Surrogate-model predictions

* diamond cubic Si, Li_i defect paired with the H_i defect at nearest-neighbour distance: ML-HSE06 pair binding energy (H_i(-1) + Li_i(+1) → H_i–Li_i(0)) 1.09 eV
* ZB gallium monoarsenide, complex formed by zirconium replacing gallium and the vanadium interstitial: ML-estimated HSE06 hybrid DFT (remark: shallow levels aren't counted) (+3/+2) level's depth below the conduction band minimum 1.27 eV
* α-quartz GeO2 (P3121), complex of a Cl_O substitution and substitutional P on the Ge sublattice: surrogate HSE06 energy released by the reaction Cl_O(0) + P_Ge(+1) + e⁻ → Cl_O–P_Ge(0) 1.79 eV
* tetragonal SrTiO3 (I4/mcm), Sn_Ti-Ni_i pair: estimated HSE06 binding energy (positive if they attract) (between neutral defects) 0 eV